# Approximate values from a learned model for possibly hypothetical materials

ML-r2SCAN+rVV10 run on BaSc3P4 (No. 166), (10-11) facet finished: E_vac − EF = 3.2 eV
ML-r2SCAN run on NaNd2RuO6 (No. 14), at a temperature of 300 K finished: isotopically pure lattice thermal conductivity = 3 W m⁻¹ K⁻¹
ML-r2SCAN run on Cs2Rb2FeTe2PdO10 (No. 19) finished: formation energy from the elements = -1.5 eV/atom
ML-r2SCAN+rVV10 with HSE06 band edges run on Cu2MgSiS4 (010)/Si (110) interface, coincidence cell 4 finished: barrier height for holes going from Cu2MgSiS4 to Si = -0.9 eV
ML-r2SCAN run on KNa2SiAgF8 (No. 2) finished: high-frequency dielectric constant = 2.0
ML-r2SCAN run on Sr2HgMoP4 (Pmn21) finished: CBM effective mass = 1.1 m_0
ML-r2SCAN run on La5ZnSi4Ir (No. 1) finished: formation energy from the elements = -0.8 eV/atom
ML-r2SCAN run on Ta3V3Ni2 (No. 155) finished: incompressibility = 213 GPa
ML-r2SCAN with hybrid band edges run on a-Zn0.7Y0.3O0.7N0.3/Ge interface (remark: a learned potential made the glass; this method failed a lab check) finished: conduction band offset (Zn0.7Y0.3O0.7N0.3 relative to Ge) = 0.6 eV
ML-r2SCAN run on Nb9Ir11 (No. 87) finished: plasma energy = 3.1 eV
ML-r2SCAN and r2SCAN+rVV10 run on Mg7GeSe2S6 (Fm-3m) finished: high-frequency dielectric constant = 6.2
ML-r2SCAN+rVV10 run on amorphous Y59Te24Se10Sb7 (remark: a learned potential made the glass) finished: Young's modulus E = 56 GPa
ML-r2SCAN run on K2SrBe2Cl8 (No. 166), (10-11) facet finished: surface energy = 0.2 J m-2
ML-r2SCAN+rVV10 with HSE06 band edges run on 1L PtS2/Ir (111) (remark: this method failed a lab check) finished: n-type Schottky barrier height = 1.3 eV
ML-r2SCAN run on NiRh2 (No. 62), neutral vacancy on the Ni sublattice (V_{Ni}), in the nickel-rich limit finished: E_form = 1.6 eV
ML-HSE06 run on SrNTe (No. 71) finished: predicted Eg = 1.5 eV